Estimates for ideal, clean interfaces

## tetragonal Ga2Te5(101)/hexagonal TlInS2(10-12) interface
ML-r2SCAN+rVV10 results
work of separation: 0.4 J/m²

## cubic SrMg(110)/tetragonal Sn(110) interface
ML-r2SCAN+rVV10 results
work of separation: 1.6 J/m²

## cubic FeNi3(100)/orthorhombic Y4C5(110) interface
ML-r2SCAN+rVV10 results
work of separation: 3.3 J/m²

## fcc Cu(100)/trigonal MgCl2(0001) interface
ML-r2SCAN+rVV10 results
remark: this method failed a lab check: work of separation
work of separation: 0.3 J/m²

## B2 ErMg(111)/antifluorite Na2Te(111) interface
ML-r2SCAN+rVV10 results
remark: this method failed a lab check: work of separation
work of separation: 0.9 J/m²

## P63/mmc Ru(0001) on Fd-3m YRh2(111)
ML-r2SCAN+rVV10 results
work of separation: 3.9 J/m²

## CaCu5-type YCo5(0001)/rhombohedral MgPSe3(0001) interface
ML-r2SCAN+rVV10 results
remark: this method failed a lab check: work of separation
work of separation: 1.8 J/m²

## tetragonal Ti2N(111)/orthorhombic Ca3SiO(100) interface
ML-r2SCAN+rVV10 results
remark: this method failed a lab check: work of separation
work of separation: 1.3 J/m²